Properties predicted by machine learning (not first-principles results):

Ba₅Ga₆O₁₄ [P2₁/c, monoclinic], Sn on the Ga site (Sn_Ga) by ML-r2SCAN with HSE06 band edges (remark: further charges may be stable) => acceptor level (0/-) above Ev 3.85 eV
Gd₃AlO₆ [Cmc2₁, orthorhombic], interstitial Al (Alᵢ) by ML-r2SCAN with HSE06 band edges (remark: further charges may be stable) => acceptor level (0/-) above Ev 5.14 eV
BaMn3O6 [Pnma], Y on Ba's site by ML-r2SCAN with HSE06 band edges (remark: further charges may be stable) => acceptor level (0/-) above Ev 2.63 eV
RhSbS₃ [Pnma, orthorhombic], Ga on the Rh site (Ga_Rh) by ML-r2SCAN with HSE06 band edges (remark: further charges may be stable) => acceptor level (0/-) above Ev 1.20 eV
NaBa₂BiTe [P4/nmm, tetragonal], Cr on the Te site (Cr_Te) by ML-HSE06 (remark: further charges may be stable) => acceptor level (0/-) above Ev 0.77 eV
BaPdS₂ [Cmcm, orthorhombic], N on the S site (N_S) by ML-HSE06 (remark: further charges may be stable) => acceptor level (0/-) above Ev 1.22 eV
HgNpO₄ [Immm, orthorhombic], N on the O site (N_O) by ML-r2SCAN with HSE06 band edges (remark: further charges may be stable) => acceptor level (0/-) above Ev 1.85 eV
YTl₃In₂Te₈Cl₂ [C2/c, monoclinic], Te-on-Cl antisite defect (Te_Cl) by ML-r2SCAN+rVV10 with HSE06 band edges (remark: further charges may be stable) => acceptor level (0/-) above Ev 0.23 eV
orthorhombic perovskite bismuth indate [Pna2₁, orthorhombic], Cl on the O site (Cl_O) by ML-HSE06 (remark: further charges may be stable) => acceptor level (0/-) above Ev 3.51 eV
ZnGa₂TeSe₃ [P1, triclinic], Mg on the Zn site (Mg_Zn) by ML-r2SCAN+rVV10 with HSE06 band edges (remark: further charges may be stable) => acceptor level (0/-) above Ev 2.40 eV
MgZn₃O₄ [Cm, monoclinic], Li on the Mg site (Li_Mg) by ML-DD-RSH-CAM (remark: further charges may be stable) => acceptor level (0/-) above Ev 1.73 eV
Ba2SiS4 [P21/m], Rb on Ba's site by ML-r2SCAN+rVV10 with HSE06 band edges (remark: further charges may be stable) => acceptor level (0/-) above Ev 0.85 eV
MgCdGe₂As₄ [I4̄, tetragonal], C on the As site (C_As) by ML-DD-RSH-CAM (remark: further charges may be stable) => acceptor level (0/-) above Ev 0.00 eV
TiSnO3 [P2_1/m], Tb-on-Ti substitution by ML-r2SCAN+rVV10 with HSE06 band edges (remark: further charges may be stable; 4f levels left out) => acceptor level (0/-) above Ev 0.64 eV
Ba₂Zn₂O₂SeS [P3m1, trigonal], Li on the Zn site (Li_Zn) by ML-DD-RSH-CAM (remark: further charges may be stable) => acceptor level (0/-) above Ev 0.88 eV
CuScS2 [P3m1], Fe on Sc's site by ML-HSE06 (remark: further charges may be stable) => acceptor level (0/-) above Ev 0.35 eV
Ga3AlP4 [P-43m], P vacancy by ML-r2SCAN with HSE06 band edges (remark: further charges may be stable) => acceptor level (0/-) above Ev 1.35 eV
MgPO₃F [P2₁/c, monoclinic], N on the O site (N_O) by ML-HSE06 (remark: further charges may be stable) => acceptor level (0/-) above Ev 2.92 eV
Pr5Si2O8(SeO3)3F [P-1], interstitial H by ML-r2SCAN with HSE06 band edges (remark: further charges may be stable; 4f levels left out) => acceptor level (0/-) above Ev 3.39 eV
Ga₂GeSe [I4̄2d, tetragonal], Se-on-Ga antisite defect (Se_Ga) by ML-DD-RSH-CAM (remark: further charges may be stable) => acceptor level (0/-) above Ev 0.54 eV
TlAlP₂ [I4̄2d, tetragonal], P-on-Al antisite defect (P_Al) by ML-HSE06 (remark: further charges may be stable) => acceptor level (0/-) above Ev 1.75 eV
monoclinic lithium boronitride, interstitial N (Nᵢ) by ML-DD-RSH-CAM (remark: further charges may be stable) => acceptor level (0/-) above Ev 3.22 eV
PtMg₆Ge₂O₉ [Fm3̄m, cubic], Mg-on-Pt antisite defect (Mg_Pt) by ML-r2SCAN with HSE06 band edges (remark: further charges may be stable) => acceptor level (0/-) above Ev 2.18 eV
zircon-type ZrSiO₄, B on the Si site (B_Si) by ML-r2SCAN (remark: further charges may be stable) => acceptor level (0/-) above Ev 1.18 eV
Gd6Dy4W5O30 [C2/c], Ta on W's site by ML-r2SCAN with HSE06 band edges (remark: further charges may be stable; 4f levels left out) => acceptor level (0/-) above Ev 0.92 eV
ZnGaAsS [R3m, rhombohedral], Se on the As site (Se_As) by ML-DD-RSH-CAM (remark: further charges may be stable) => acceptor level (0/-) above Ev 2.34 eV
polar orthorhombic zirconium(IV) oxide, S on the O site (S_O) by ML-DD-RSH-CAM (remark: further charges may be stable) => acceptor level (0/-) above Ev 5.90 eV
CuGa₂AsSe₂ [I4̄m2, tetragonal], Mg on the Ga site (Mg_Ga) by ML-r2SCAN with HSE06 band edges (remark: further charges may be stable) => acceptor level (0/-) above Ev 0.03 eV
Ga2O3 [C2/m], Mg on Ga's site by ML-r2SCAN with HSE06 band edges (remark: further charges may be stable) => acceptor level (0/-) above Ev 1.18 eV
TeSe₅ [C2, monoclinic], N on the Se site (N_Se) by ML-r2SCAN+rVV10 with HSE06 band edges (remark: further charges may be stable) => acceptor level (0/-) above Ev 0.49 eV
Cu₂CoGeTe₃S [Cm, monoclinic], vacant Co site (Va_Co) by ML-r2SCAN+rVV10 with HSE06 band edges (remark: further charges may be stable) => acceptor level (0/-) above Ev 0.08 eV
CdSnSbP [Cc, monoclinic], Fe on the Sn site (Fe_Sn) by ML-r2SCAN+rVV10 with HSE06 band edges (remark: further charges may be stable) => acceptor level (0/-) above Ev 0.15 eV